Predictions of a model fitted to DFT for possibly hypothetical materials (not simulated directly)

Al2In4Cu6Ni3Ir3Pb6 (I4mm) was studied in ML-r²SCAN, where its formation energy per atom equals -0.1 eV atom⁻¹.